Within ML-hybrid DFT (HSE06), Tb_Ca in layered perovskite Ca3Ti2O7 (remark: further charges may be stable; 4f levels left out) is found to have a transition level ε(+1/0) measured from the VBM of 4.04 eV. Within ML-r²SCAN+rVV10, V(110) on B-ended W2B(001) (CuAl2 structure) (remark: this method failed a lab check) is found to have an ideal work of separation (W_sep) of 5.80 J/m^2. Within ML-DFT (r2SCAN), YCuTi (space group Pnma) is found to have an intrinsic resistivity at 300 K of 124 μΩ cm. Within ML-DFT (r2SCAN), a TaN contact to β-Ga2O3(100) is found to have an interface energy E_int of -2.53 J/m^2. Within ML-r²SCAN+rVV10, Ga4SiAs2Se (space group I-42m) is found to have a direction-averaged phonon thermal conductivity of the isotopically pure crystal at room temperature from the Boltzmann transport equation with r2SCAN of 16.3 W/(m·K). Within ML-r²SCAN+rVV10, glassy Sb45Te23Se32 (at.%) (remark: a learned potential made the glass) is found to have a Young's modulus E of 20.6 GPa. the junction between In0.1875Al0.5Ga0.3125Sb and AlGaSb (Al fraction 0.1875) on a (001) GaSb substrate was studied in ML-HSE06 + SOC (remark: this method failed a lab check), where its valence band offset (In0.1875Al0.5Ga0.3125Sb relative to Al0.1875Ga0.8125Sb) equals -0.07 eV. Within ML-r²SCAN+rVV10 with HSE06 band edges, the RuO2(100)/NaBr(100) interface (remark: this method failed a lab check) is found to have an electron injection barrier of 3.15 eV. Ba3B6O11F2 (space group P21) was studied in ML-hybrid DFT (HSE06), where its electronic dielectric constant equals 2.67. Within ML-DFT (r2SCAN), a (111)-oriented VNi12Si3 surface (space group Im-3m) is found to have a γ_surf of 2.23 J/m^2. Er3TlC (space group Pm-3m) was studied in ML-DFT (r2SCAN), where its intrinsic resistivity at 300 K equals 61 μΩ cm. Within ML-DFT (r2SCAN), Y3Mg3Mn4Bi4S19 (space group C2/c) is found to have a formation energy from the elements of -1.23 eV atom⁻¹. Mg4Ta2O9 (space group P-3c1) was studied in ML-r²SCAN, quasi-harmonic to first order, where its average linear CTE at room temperature (r2SCAN) equals 8.2 10⁻⁶/K. amorphous Hf40Mg33Y27 oxide was studied in ML-r²SCAN+rVV10 (remark: a learned potential made the glass), where its Young's modulus E equals 131 GPa. Li_i in LaCuTeS (space group P21/c) was studied in ML-r²SCAN with HSE06 band edges (remark: further charges may be stable), where its transition level ε(+1/0) measured from the VBM equals 1.07 eV. Within ML-DFT (r2SCAN), SrPd4InGa2 (space group R-3m) is found to have a Drude plasma frequency of 5.64 eV.